Output of a DFT surrogate for possibly hypothetical materials:

formula; functional; remark; electron barrier from the first layer into the second [eV]
LaxBi1−xScO3 (x = 0.5)–PbTiO3 heterointerface, pseudomorphic on BiAl0.75Sc0.25O3(001); an ML model of a dielectric-dependent hybrid + spin-orbit coupling; this method failed a lab check; -1.16
KNbxSb1−xO3 (x = 0.75)–BaSnxGe1−xO3 (x = 0.5) heterointerface, pseudomorphic on Sr0.5Ca0.5ZrO3(001); an ML model of a dielectric-dependent hybrid + spin-orbit coupling; this method failed a lab check; -1.16
SrHfxSn1−xO3 (x = 0.75)–KTaO3 heterointerface, pseudomorphic on PrScO3(001); an ML model of a dielectric-dependent hybrid + spin-orbit coupling; this method failed a lab check; -2.59
SrZrxSn1−xO3 (x = 0.75)–BiScO3 heterointerface, pseudomorphic on NdGaO3(001); an ML model of a dielectric-dependent hybrid + spin-orbit coupling; this method failed a lab check; -1.36
LaAl0.25In0.75O3/PbSnO3 on KTa0.75Nb0.25O3(001); an ML model of a dielectric-dependent hybrid + spin-orbit coupling; this method failed a lab check; -1.89
KNbO3/Sr0.5Pb0.5TiO3 on NaTa0.25Nb0.75O3(001); an ML model of a dielectric-dependent hybrid + spin-orbit coupling; this method failed a lab check; 0.71
Ca0.5Pb0.5Zr0.75Sn0.25O3–BaZrO3 heterointerface, pseudomorphic on PbSnO3(001); an ML model of a dielectric-dependent hybrid + spin-orbit coupling; this method failed a lab check; -0.49
β-AlGaO3–β-Al0.75In0.5Ga0.75O3 heterointerface, pseudomorphic on β-In0.25Ga1.75O3(010); an ML model of a dielectric-dependent hybrid + spin-orbit coupling; this method failed a lab check; -0.99
β-Al0.25In0.25Ga1.5O3–β-(AlxGa1−x)2O3 (x = 0.375) heterointerface, pseudomorphic on β-Al1.25Ga0.75O3(010); an ML model of a dielectric-dependent hybrid + spin-orbit coupling; this method failed a lab check; 0.91
β-(AlxGa1−x)2O3 (x = 0.625)–β-Al0.5In0.25Ga1.25O3 heterointerface, pseudomorphic on β-AlIn0.25Ga0.75O3(−201); an ML model of a dielectric-dependent hybrid + spin-orbit coupling; this method failed a lab check; -0.76
BaTiO3–BiYO3 heterointerface, pseudomorphic on PbHf0.75Ti0.25O3(001); an ML model of a dielectric-dependent hybrid + spin-orbit coupling; this method failed a lab check; 1.34
BaSnO3–YLuO3 heterointerface, pseudomorphic on SrTiO3(001); an ML model of a dielectric-dependent hybrid + spin-orbit coupling; this method failed a lab check; 3.87
PbHfxTi1−xO3 (x = 0.25)–Ba0.5Pb0.5Zr0.75Ge0.25O3 heterointerface, pseudomorphic on Ba0.5Pb0.5ZrO3(001); an ML model of a dielectric-dependent hybrid + spin-orbit coupling; this method failed a lab check; 1.68
β-AlInxGa1−xO3 (x = 0.5)–β-(InxGa1−x)2O3 (x = 0.125) heterointerface, pseudomorphic on β-AlIn0.25Ga0.75O3(−201); an ML model of a dielectric-dependent hybrid + spin-orbit coupling; this method failed a lab check; -0.32
β-Al0.25In0.5Ga1.25O3–β-AlInxGa1−xO3 (x = 0.5) heterointerface, pseudomorphic on β-AlGaO3(−201); an ML model of a dielectric-dependent hybrid + spin-orbit coupling; this method failed a lab check; 0.32
BiAlO3–KxNa1−xNbO3 (x = 0.5) heterointerface, pseudomorphic on LaAl0.5Ga0.5O3(001); an ML model of a dielectric-dependent hybrid + spin-orbit coupling; this method failed a lab check; -0.41